Neural-network predictions for real and hypothetical materials:

ML-HSE gives a Si-site vacancy in silicon diselenide [I-4, no. 82] (remark: further charges may be stable) a (0/-) CTL above the VBM of 1.7 eV.
ML-r²SCAN+rVV10 gives amorphous Cu51Mo40Ga9 oxide (remark: a learned potential made the glass) a ΔE_f of -1.9 eV/atom.